All values below are estimates from a machine-learned model of what the named method would give, not calculations or measurements. Some random noise has been added.

The surrogate HSE06 data give the pair binding energy (energy of the isolated neutral defects minus that of the neutral pair) for zinc-blende CdTe containing C substituting for Te and substitutional Br on the Te site as nearest neighbours as 1.41 eV.
If surrogate HSE06 is used for the product of the Ni interstitial falling into a vacancy on the Zn sublattice in zinc-blende ZnTe, the resulting defect-pair binding energy (all species neutral, positive for attraction) is 3.4 eV.
Next is a single Sb atom replacing O as a nearest neighbour of one Cu atom in an interstitial position in hexagonal La2O3, where surrogate HSE06 puts the pairing energy (isolated neutral defects minus neutral pair, positive if bound) at 3.4 eV.
This section concerns an interstitial Pt atom adjacent to an extra Fe atom between lattice sites in InP (F-43m), whose binding energy (energy released when two neutral defects form a neutral pair) in surrogate HSE06 is about 1.61 eV.
